* Li2VPbBr4Cl5 (space group R-3m): ML-r2SCAN+rVV10 rigidity modulus 8 GPa
* Pb3Ge2Se6 (space group R-3c): ML-r2SCAN rigidity modulus 11 GPa